Rough figures, taken from calculations and perturbed at random.

Note that the approximate r2SCAN+rVV10 with HSE06 band edges electron barrier from the lower sheet into the upper for a vertical LaOBr/LaOCl heterostructure of monolayers is about -0.3 eV.
For In2Se3-tet on arsenene, we find the approximate r2SCAN+rVV10 with HSE06 band edges electron barrier from the lower sheet into the upper to be about -1.09 eV.
For reference, the approximate r2SCAN+rVV10 with HSE06 band edges electron barrier from the lower sheet into the upper for a vertical W0.75Mo0.25Se2/PtSTe heterostructure of monolayers is about 0.3 eV.
The value we adopt for the approximate r2SCAN+rVV10 with HSE06 band edges electron barrier from the lower sheet into the upper of a vertical MoS2/In2Se3-tet heterostructure of monolayers is about -0.54 eV.
For reference, the approximate r2SCAN+rVV10 with HSE06 band edges electron barrier from the lower sheet into the upper for a vertical CdCl2/In2Se3-oct heterostructure of monolayers is 2.44 eV.
Turning to GaS on PtSe2, the approximate r2SCAN+rVV10 with HSE06 band edges electron barrier from the lower sheet into the upper amounts to about 0.10 eV.
The approximate r2SCAN+rVV10 with HSE06 band edges result for the electron barrier from the lower sheet into the upper of a vertical PtO2/SnSb2Te4 heterostructure of monolayers is about 0.27 eV.
Density functional theory with approximate r2SCAN+rVV10 with HSE06 band edges puts the electron barrier from the lower sheet into the upper for a vertical SnSe2/PbI2 heterostructure of monolayers at -0.8 eV.
What does approximate r2SCAN+rVV10 with HSE06 band edges give for the electron barrier from the lower sheet into the upper of a vertical BiOCl/MoSeTe heterostructure of monolayers? -1.40 eV.
